At the ML-r2SCAN+rVV10 level, Pnma Ni2Si(001) on C2/m NbSb2(20-1) (remark: this method failed a lab check) shows an interface separation energy of 2.32 J m-2.
According to ML-r2SCAN+rVV10, P-3m1 Nd2O2S(0001) on P-3m1 Mg3Nb6O11(0001) (remark: this method failed a lab check) has an interface separation energy of 1.27 J m-2.
According to ML-r2SCAN+rVV10, Ni (111)/BaO$_2$ (001) (remark: this method failed a lab check) has an interface separation energy of 2.01 J m-2.
According to ML-r2SCAN+rVV10, Nb$_3$Pt (111)/SrH$_2$ (100) (remark: this method failed a lab check) has an interface separation energy of 2.11 J m-2.